Estimates for ideal, clean interfaces

- NaCl-type HgPo(100) on cubic PbS(100): ML-estimated r2SCAN+rVV10 (remark: this method failed a lab check: work of separation) work of separation 0.7 J/m²
- hexagonal Pr(0001) on hcp Er(0001): ML-estimated r2SCAN+rVV10 work of separation 2.15 J/m²
- orthorhombic SrZnO2(001) on cubic CeO2(111): ML-estimated r2SCAN+rVV10 work of separation 1.65 J/m²
- TiSi2(111) [Fddd] on trigonal SiTe2(01-11): ML-estimated r2SCAN+rVV10 work of separation 1.14 J/m²
- C2/m Sr2Ru3O10(100) on Pnnm FeSe2(001): ML-estimated r2SCAN+rVV10 (remark: this method failed a lab check: work of separation) work of separation 0.91 J/m²
- bct In(001) on hexagonal Re(0001): ML-estimated r2SCAN+rVV10 work of separation 2.71 J/m²
- rhombohedral Ni3Se2(01-12) on tetragonal CaHI(001): ML-estimated r2SCAN+rVV10 (remark: this method failed a lab check: work of separation) work of separation 0.21 J/m²
- TaN(10-10) [P-6m2] on cubic YPd3(111): ML-estimated r2SCAN+rVV10 work of separation 2.19 J/m²
- Ti-terminated Ti5Si3(10−11) (Mn5Si3 type) with a Ta(110) overlayer: ML-estimated r2SCAN+rVV10 (remark: this method has passed no lab check, and failed one on pairs that react) work of separation 4.12 J/m²
- hexagonal Pt2Si3(0001) on hexagonal Hf5Ge3(0001): ML-estimated r2SCAN+rVV10 work of separation 3.38 J/m²
- monoclinic Ni3Sn4(001) on TiSi2(001) [Fddd]: ML-estimated r2SCAN+rVV10 work of separation 2.55 J/m²
- Re-terminated ReB2(0001) (rhenium diboride type) with a Ga(010) overlayer: ML-estimated r2SCAN+rVV10 (remark: this method has passed no lab check, and failed one on pairs that react) work of separation 3.63 J/m²
- D03 LaMg3(100) on cubic AlP(110): ML-estimated r2SCAN+rVV10 (remark: this method failed a lab check: work of separation) work of separation 1.5 J/m²
- orthorhombic FeB(001) on cubic Li2Se(110): ML-estimated r2SCAN+rVV10 (remark: this method failed a lab check: work of separation) work of separation 0.9 J/m²
- GeO2(0001) (quartz structure) with a Tl(0001) overlayer: ML-estimated r2SCAN+rVV10 (remark: this method failed a lab check: a work of adhesion's change between two substrates) work of separation 0.47 J/m²
- Fm-3m Ir(111) on Cmcm TiSi2(021): ML-estimated r2SCAN+rVV10 work of separation 4.58 J/m²